ML-r2SCAN, with HSE06's ε∞ gives V3K3O8 (P-3m1, #164) a static dielectric constant ε_0 of 10.6.
ML-r2SCAN+rVV10 gives Ca6MnSnO8 (P-1) a shear modulus G of 67 GPa.
ML-evGW0 predicts that GaBiCu2Te4 (I-4, #82) has a predicted band gap E_g of 0.63 eV.
ML-RPBE predicts that a (011)-oriented C4H9O3ReS surface (P212121, #19) has a RPBE-calculated sulfur adsorption energy ΔE_S* of 0.29 eV.
ML-r2SCAN+rVV10 with HSE06 band edges gives monolayer WS2 on RhTe2 (remark: this method failed a lab check) an E_c − E_F at the interface of 1.12 eV.
ML-r²SCAN predicts that the crystalline Mo3TaN4/Al2O3 interface, with 2 interfacial O atoms per nm² (remark: a learned potential made the glass) has a work of separation with slabs frozen at the interface geometry of 2.77 J m⁻².
ML-r2SCAN with hybrid band edges gives ScYO3 on top of single-layer WSe2 (remark: a learned potential made the glass; this method failed a lab check) an electron injection barrier of 2.57 eV.
ML-r²SCAN predicts that amorphous Ni68P21B11 (remark: a learned potential made the glass) has a density of 7.55 g/cm3.
ML-r²SCAN gives BaGeV2O8 (C2/c) (remark: without LO-TO splitting) a highest phonon wavenumber at q = 0 (without LO–TO splitting) of 987 cm^-1.
ML-r2SCANh predicts that LiBC (F-43m) has a static dielectric constant ε_0 of 12.2.
ML-r2SCAN+rVV10 predicts that the (121) surface of ScVAl (Imma) has a WF of 3.81 eV.
ML-r²SCAN gives a (116)-oriented Ta2Au surface (I41/amd, #141) a WF of 4.39 eV.